Surrogate-model predictions

Task: estimate the ML-predicted r2SCAN+rVV10 result for F-43m GaAs(100) on Fd-3m ZnCr2O4(100).
Answer: ideal work of separation 2.12 J/m^2